Surrogate-model predictions (not calculations).

Crystal; Functional; Unrelaxed work of separation [J/m²]
Rh(100)/ML SnO; ML-r2SCAN+rVV10; 2.7
monolayer PtTe2 on Cd(10-10); ML-r2SCAN+rVV10; 0.5
Re(0001)/ML PbI2; ML-r2SCAN+rVV10; 0.7
monolayer GaSe on VS2; ML-r2SCAN+rVV10; 0.3
TiC(100)/ML α-In2Se3 (octahedral In down); ML-r2SCAN+rVV10; 0.6
RhTe2/ML MoSe2; ML-r2SCAN+rVV10; 0.3
Pt3Sn(111)/ML SnSe; ML-r2SCAN+rVV10; 1.6
WSi2(110)/ML TiS3; ML-r2SCAN+rVV10; 1.9
Zr(0001)/ML WSi2N4; ML-r2SCAN+rVV10; 0.8
monolayer HfSe2 on ZrSiS; ML-r2SCAN+rVV10; 0.3
NbC(100)/ML HfSe2; ML-r2SCAN+rVV10; 0.8
Au(110)/ML WSi2N4; ML-r2SCAN+rVV10; 0.5
ZrSiTe/ML ZrS2; ML-r2SCAN+rVV10; 0.3
PdTe2/ML WSSe (S side down); ML-r2SCAN+rVV10; 0.3
Ru(10-11)/ML GeSe; ML-r2SCAN+rVV10; 3.7
Pd(111)/ML WSSe (S side down); ML-r2SCAN+rVV10; 1.3